{"formula": "hexagonal PtSe", "sg": "P6_3/mmc, #194", "xc": "ML-r²SCAN", "enthalpy of formation [eV atom⁻¹]": -0.15}